Formula & Symmetry & Case & Method & Remark & Result \\
\hline
β-Al1.25Ga0.75O3/β-Al1.25In0.5Ga0.25O3 on β-In0.25Ga1.75O3(−201) & - & - & an ML model of a dielectric-dependent hybrid + SOC & this method failed a lab check & valence band step from the second layer to the first layer -0.24 eV \\
amorphous 62.4SiO2·22CaO·9.2Ta2O5·6.4B2O3 & - & - & ML-r2SCAN+rVV10 & a learned potential made the glass & Young's modulus (Y) 63 GPa \\
Al2Te2Se & R-3m & Ni substituting for Al (Ni_Al) & ML-r2SCAN+rVV10 with HSE06 band edges & further charges may be stable & transition level ε(1+/0) measured from the VBM 0.16 eV \\
amorphous Al65N35 at 2.800 g/cm³ & - & - & ML-r2SCAN meta-GGA & a learned potential made the glass & total dielectric constant (electronic + ionic) 12.3 \\